Estimates from a network trained on simulations for real and hypothetical materials:

[ML-r2SCAN+rVV10] amorphous As0.44Ge0.38Te0.18 (remark: a learned potential made the glass): Young's modulus = 38 GPa
[ML-r2SCAN+rVV10] amorphous Ag43Lu32Hf25 oxide (remark: a learned potential made the glass): Young's modulus = 93 GPa
[ML-r2SCAN+rVV10] amorphous In55Ca37W8 oxide (remark: a learned potential made the glass): Young's modulus = 87 GPa
[ML-r2SCAN+rVV10] amorphous Te0.61Sb0.28Se0.11 (remark: a learned potential made the glass): Young's modulus = 21 GPa